Learned estimates of DFT results

* AuIn₂ (111) contact to 1L SnO: ML-r2SCAN+rVV10 with HSE06 band edges (remark: this method failed a lab check) n-SBH 1.7 eV